Compound & Space group & Theory & Distance to the next valence band of its spin [eV] \\
\hline
triclinic IrY6Br10 & P-1 & ML-r²SCAN+rVV10 & 0.17 \\
monoclinic CoPrGe2O7 & P21/c & ML-r²SCAN+U & 0.00 \\
TlCoYCl6 & C2 & ML-r²SCAN+U+rVV10 & 0.08 \\
rhombohedral CrCoFe2O6 & R3 & ML-r²SCAN+U & 0.03 \\
trigonal RhCeBr6 & P-31m & ML-r²SCAN+U+rVV10 & 0.02 \\
triclinic Ti5Cr4GeO18 & P-1 & ML-r²SCAN+U & 0.04 \\
monoclinic WNiMg2O6 & C2/m & ML-r²SCAN+U & 0.09 \\
trigonal OsCoNiO6 & P312 & ML-r²SCAN+U & 0.13 \\
orthorhombic PdCrSr4O8 & Cmmm & ML-r²SCAN+U & 0.04 \\
orthorhombic CuBiCa2O5 & Cmc21 & ML-r²SCAN & 0.00 \\
orthorhombic BCrSe3 & Cmc21 & ML-r²SCAN+rVV10 & 0.04 \\
monoclinic RhOsRb3KO8 & C2/c & ML-r²SCAN & 0.01 \\
monoclinic NpCu2K3O6 & C2/m & ML-r²SCAN & 0.15 \\
orthorhombic FeNa2P2O7 & Cmce & ML-r²SCAN+U & 0.02 \\
triclinic NiCu4Si2S7 & P1 & ML-r²SCAN & 0.06 \\
rhombohedral Ce3LaCs4S8 & R-3m & ML-r²SCAN+rVV10 & 0.00 \\
monoclinic Cu6CrV2Rb8O20 & P2/c & ML-r²SCAN+U & 0.00 \\
Ce3BaInS7 & Pnnm & ML-r²SCAN & 0.00 \\
CdFe2Mo2O10 & P21/c & ML-r²SCAN+U & 0.00 \\
rhombohedral ZrSc2MnO6 & R3 & ML-r²SCAN & 0.00 \\
monoclinic CoNaKO3 & C2/c & ML-r²SCAN+U & 0.05 \\
PbInVCl6 & P312 & ML-r²SCAN+U+rVV10 & 0.22 \\
monoclinic RuMnNiSrO6 & Pc & ML-r²SCAN+U & 0.01 \\
TaNbV2CdHgO12 & P-1 & ML-r²SCAN & 0.03 \\